| Compound | Space group | Theory | Result |
|---|---|---|---|
| Cu8SbAs3O16F4 | P-1 | ML-r2SCAN and HSE06 | high-frequency relative permittivity 3.47 |
| Cs3Na9B4As8 | C2 | ML-HSE06 | high-frequency relative permittivity 4.81 |
| Li5CaMg3BO8 | P42/mmc | ML-r2SCAN+U and HSE06 | high-frequency relative permittivity 2.85 |
| ScNiGa3O7 | Aem2 | ML-HSE06 | high-frequency relative permittivity 3.65 |
| CAsSe | P21/c | ML-r2SCAN | high-frequency relative permittivity 6.91 |
| Ba3OsO7 | P4/mbm | ML-HSE06 | high-frequency relative permittivity 5.50 |
| La3YO6 | Cmc21 | ML-r2SCAN+U and HSE06 | high-frequency relative permittivity 3.83 |
| BaPrGaO4 | P212121 | ML-r2SCAN | high-frequency relative permittivity 4.03 |
| Li2Ca3P2O2 | Ibca | ML-HSE06 | high-frequency relative permittivity 5.27 |
| YWSbO6 | P63mc | ML-r2SCANh | high-frequency relative permittivity 4.01 |
| LiNbN2 | R-3m | ML-r2SCAN | r2SCAN-calculated ε_inf 9.8 |
| Ho2CrS4 | Pca21 | ML-r2SCAN | r2SCAN-calculated ε_inf 8.4 |
| Ca3Hf2O7 | Cmcm | ML-r2SCAN | r2SCAN-calculated ε_inf 3.89 |
| EuGdSb2Pd2O12 | P-1 | ML-r2SCAN | r2SCAN-calculated ε_inf 5.76 |
| LiCe2HO3 | Immm | ML-r2SCAN | high-frequency relative permittivity 6.46 |
| LaLu3S6 | P21/m | ML-r2SCAN | r2SCAN-calculated ε_inf 6.35 |
| In2TiO5 (indium titanate) | Pnnm | ML-r2SCAN | high-frequency relative permittivity 4.30 |
| Rb4K2SbAs | P-6m2 | ML-r2SCANh | high-frequency relative permittivity 5.53 |
| LiMgInF6 | P312 | ML-r2SCAN | r2SCAN-calculated ε_inf 2.13 |
| K4Na6Ti6O17 | P-1 | ML-r2SCAN | r2SCAN-calculated ε_inf 3.09 |
| Ti5WO13 | P2/m | ML-HSE06 | high-frequency relative permittivity 5.75 |
| CaGa2SiO6 | P21/c | ML-r2SCAN | high-frequency relative permittivity 3.23 |
| La2YAl3Se3S6 | P-1 | ML-r2SCAN | r2SCAN-calculated ε_inf 5.79 |
| NiS (nickel sulphide) | P63/mmc | ML-HSE06 | high-frequency relative permittivity 10.7 |